Approximate values from a learned model for materials that may not exist:

Calculations on Mg5Rh4Pd (P4/mmm) with ML-r2SCAN yield an elastic tensor component C11 of 191 GPa.
Calculations on Mg3Au2In7 (R-3m) with ML-r2SCAN yield an elastic tensor component C11 of 68 GPa.
With ML-r2SCAN, we obtain for Mg2PtAu (Fm-3m) an elastic tensor component C11 of 128 GPa.
With ML-r2SCAN+U, we obtain for SiAl2VO6 (P1) an elastic tensor component C11 of 450 GPa.
Calculations on PrNiO3 (P2/m) with ML-r2SCAN+U and HSE06 yield an elastic tensor component C11 of 285 GPa.
With ML-r2SCAN, we obtain for ZrReSi (P-62m) an elastic tensor component C11 of 400 GPa.
Calculations on Nd2Zr8Ga7Co3Rh2 (P-6) with ML-r2SCAN yield an elastic tensor component C11 of 191 GPa.
Calculations on MgGa2S4 (Fd-3m) with ML-r2SCAN+rVV10 yield an elastic tensor component C11 of 104 GPa.
With ML-r2SCAN, we obtain for La2CuAu3Al4 (P-4m2) an elastic tensor component C11 of 162 GPa.
Calculations on Ba3Zn3Cu2NiPt13 (R3) with ML-r2SCAN yield an elastic tensor component C11 of 217 GPa.
With ML-r2SCAN, we obtain for La2AuGa (P4/mmm) an elastic tensor component C11 of 89 GPa.
Calculations on Zr9Ta4GaB2W (R-3) with ML-r2SCAN yield an elastic tensor component C11 of 211 GPa.
With ML-r2SCAN+U, we obtain for Mg4Lu9O17 (P1) an elastic tensor component C11 of 247 GPa.
With ML-r2SCAN, we obtain for Sr2B2C3O11 (P1) an elastic tensor component C11 of 141 GPa.
Calculations on C4I6Br2N2OV (P-1) with ML-r2SCAN+rVV10 yield an elastic tensor component C11 of 23 GPa.
With ML-r2SCAN, we obtain for V2FeCoP4 (Pmmm) an elastic tensor component C11 of 315 GPa.
With ML-r2SCAN, we obtain for La7Pd17Sr12 (C2/m) an elastic tensor component C11 of 71 GPa.
Calculations on Cs4Pa3US12 (Im-3m) with ML-r2SCAN+rVV10 yield an elastic tensor component C11 of 117 GPa.
With ML-r2SCAN+rVV10, we obtain for YCu2Cd2O4Se2 (I4/mmm) an elastic tensor component C11 of 180 GPa.
With ML-r2SCAN+U, we obtain for Li2NbTe6P2Se2 (P2_1) an elastic tensor component C11 of 44 GPa.
With ML-r2SCAN, we obtain for PtGa2Zn5 (I4/mmm) an elastic tensor component C11 of 155 GPa.
Calculations on Ti2PdSn (P4/mmm) with ML-r2SCAN yield an elastic tensor component C11 of 170 GPa.
With ML-r2SCAN, we obtain for Y2SnHPt4 (Cmcm) an elastic tensor component C11 of 203 GPa.
Calculations on Ca2Ni3Mn (Cm) with ML-r2SCAN yield an elastic tensor component C11 of 121 GPa.
With ML-r2SCAN, we obtain for Y2PdAuMg4 (P6/mmm) an elastic tensor component C11 of 101 GPa.
With ML-r2SCAN, we obtain for CuMgIn4Te8 (R3m) an elastic tensor component C11 of 70 GPa.
Calculations on NiSnPb2 (Cmc2_1) with ML-r2SCAN+rVV10 yield an elastic tensor component C11 of 100 GPa.
Calculations on SrBa5 (P6/mmm) with ML-r2SCAN yield an elastic tensor component C11 of 19 GPa.
Calculations on Sr2CuNi3Se6 (R3m) with ML-r2SCAN yield an elastic tensor component C11 of 99 GPa.
Calculations on Mg3Pt3HfSc2 (P-62m) with ML-r2SCAN yield an elastic tensor component C11 of 144 GPa.
Calculations on AgMgSe2 (P4/mmm) with ML-r2SCAN yield an elastic tensor component C11 of 120 GPa.
With ML-r2SCAN, we obtain for Pt8Cu2Au (C2/m) an elastic tensor component C11 of 332 GPa.